Surrogate-model predictions

Crystal  Theory  Separation work [J/m2]
β-Mn-type Mo₃Al₂C(110)/cubic Ta₃Al₂C(110) interface  surrogate r2SCAN+rVV10  5.84